Surrogate-model predictions (not first-principles results).

## cubic SrPt4In in F-43m
ML-r²SCAN results
reflectivity (550 nm): 60.6 %

## tetragonal V6IrSn in P4/mmm
ML-r²SCAN results
reflectivity (550 nm): 60.4 %

## Y6Pd5Zn in Cmmm
ML-r²SCAN results
reflectivity (550 nm): 45.5 %

## La3Y9Al4Zn6Ga3 in I4mm
ML-r²SCAN results
reflectivity (550 nm): 55.7 %

## rhombohedral BaIrAs2 in R3m
ML-r²SCAN results
reflectivity (550 nm): 39.7 %

## rhombohedral BaCaCr2Ga4 in R-3m
ML-r²SCAN results
reflectivity (550 nm): 47.0 %

## rhombohedral Sc2Sn6BP2C in R-3m
ML-r²SCAN results
reflectivity (550 nm): 54.8 %

## rhombohedral SrNi2Rh in R-3m
ML-r²SCAN results
reflectivity (550 nm): 57.8 %

## tetragonal Ge5Ru4Zn in P4/mmm
ML-r²SCAN results
reflectivity (550 nm): 51.4 %

## orthorhombic La3Mg7Tl4 in Immm
ML-r²SCAN results
reflectivity (550 nm): 60.3 %

## rhombohedral Sc6Al9Pt2Rh in R-3m
ML-r²SCAN results
reflectivity (550 nm): 52.9 %

## Sr3PdIn3Sn2 in P-62m
ML-r²SCAN results
reflectivity (550 nm): 57.9 %

## monoclinic Ga2Ag3Zn7 in P2/m
ML-r²SCAN results
reflectivity (550 nm): 78.1 %

## hexagonal Mn6Au2B in P-62m
ML-r²SCAN results
reflectivity (550 nm): 51.1 %

## Ba2Ca3Sc2Zn3Au6 in P4/mmm
ML-r²SCAN results
reflectivity (550 nm): 58.5 %

## monoclinic Ba6Ge2PS3 in C2/m
ML-r²SCAN results
reflectivity (550 nm): 23.9 %